Ca2Ag2In (space group Immm)
functional: ML-r²SCAN
hyperbolic bandwidth: 0.000 eV

Sc6PdGa5 (space group Cmmm)
functional: ML-r²SCAN
hyperbolic bandwidth: 0.000 eV

Al₁₂Mg₁₆Y (space group P6̄)
functional: ML-r²SCAN
hyperbolic bandwidth: 0.000 eV

Hf3TaMn8 (space group R3m)
functional: ML-r²SCAN
hyperbolic bandwidth: 0.000 eV

Y3Pt2AlIn3 (space group P-62m)
functional: ML-r²SCAN
hyperbolic bandwidth: 0.001 eV

Ca₅Pd₂Si (space group I4/mcm)
functional: ML-r²SCAN
hyperbolic bandwidth: 0.000 eV

Y4Sc2Mn3Pd15 (space group P3m1)
functional: ML-r²SCAN
hyperbolic bandwidth: 0.000 eV

Cu₆Ir₃Ni₂Pd (space group P3̄)
functional: ML-r²SCAN
hyperbolic bandwidth: 0.000 eV

NiSi₂Zr₂ (space group C2/m)
functional: ML-r²SCAN
hyperbolic bandwidth: 0.000 eV

BaNb2Cu3S4 (space group P-42m)
functional: ML-r²SCAN
hyperbolic bandwidth: 0.120 eV

Zr2Ge3PtRh2W9 (space group P-3m1)
functional: ML-r²SCAN
hyperbolic bandwidth: 0.000 eV

GeMg₃Sr₂Ta₄ (space group P4̄m2)
functional: ML-r²SCAN
hyperbolic bandwidth: 0.000 eV

Cu₂Ga₈Zn (space group C2/m)
functional: ML-r²SCAN
hyperbolic bandwidth: 0.000 eV

Nb5V5Ga5Si2C3 (space group P-3m1)
functional: ML-r²SCAN
hyperbolic bandwidth: 0.000 eV

Sr4Ba2Zn3 (space group C2/m)
functional: ML-r²SCAN
hyperbolic bandwidth: 0.000 eV

Cu₄In₅Sr₂ (space group Immm)
functional: ML-r²SCAN
hyperbolic bandwidth: 0.000 eV